BeSnP2 (P-3m1), (01-11) surface
functional: ML-r2SCAN+rVV10
surface energy per unit area: 0.67 J/m2